Machine-learning estimates, not calculations

bixbyite In2O3 (Ia-3), Be on In's site next to Zr on In's site | surrogate DFT-HSE06 | pairing energy for neutral defects (positive = bound): 1.99 eV
baddeleyite-type hafnium dioxide, Al–Te defect pair (Al_Hf–Te_O) | ML-predicted DFT-HSE06 (remark: shallow levels aren't counted) | transition level (5+/3+) above Ev: 1.12 eV
monoclinic HfZrO4 (hafnium zirconate) (No. 7), Li–Mn defect pair (Li_i–Mn_i), alloy with ordered site occupancy | surrogate DFT-HSE06 | pairing energy for (Li_i–Mn_i)′′′ formed from Li_i′ + Mn_i′′ (positive = bound): 0.34 eV
monoclinic zirconium oxide (No. 14), Cl–Cu defect pair (Cl_i–Cu_i) | ML-estimated DFT-HSE06 | pairing energy for (Cl_i–Cu_i)^•• formed from Cl_i^× + Cu_i^•• (positive = bound): 0.44 eV
4H-SiC (P63mc), Pt on Si's site next to a vacancy of Si | ML-estimated DFT-HSE06 | pairing energy for (Pt_Si–Vac_Si)^× formed from Pt_Si^× + Vac_Si^× (positive = bound): 1.04 eV
CuAu-type InGaAs2, Mg–Ni defect pair (Mg_In–Ni_i), alloy with ordered site occupancy | estimated DFT-HSE06 | pairing energy for neutral defects (positive = bound): 0.66 eV
GaN (gallium mononitride), complex of a Ga vacancy defect and an interstitial vanadium atom | ML-DFT-HSE06 | pairing energy for neutral defects (positive = bound): 7.29 eV
2H-tungsten(IV) sulfide (No. 194), Be–Na defect pair (Be_W–Na_i) | ML-DFT-HSE06 | pairing energy for n-type limit, EF = Ec (positive = bound): 1.68 eV
wurtzite beryllium monoxide (No. 186), Ti–Fe defect pair (Ti_Be–Fe_i) | ML-predicted DFT-HSE06 (remark: shallow levels aren't counted) | donor level (1+/0) above Ev: 5.6 eV
AlN (aluminium nitride), Ge–W defect pair (Ge_Al–W_Al) | ML-DFT-HSE06 (remark: shallow levels aren't counted) | donor level (1+/0) above Ev: 4.2 eV
Si (elemental silicon), N–Pd defect pair (N_Si–Pd_Si) | surrogate DFT-HSE06 (remark: shallow levels aren't counted) | donor level (1+/0) below Ec: 0.72 eV
alpha-aluminium oxide (No. 167), Ge–Te defect pair (Ge_Al–Te_O) | ML-DFT-HSE06 | pairing energy for (Ge_Al–Te_O)^••• formed from Ge_Al^• + Te_O^•• (positive = bound): -0.43 eV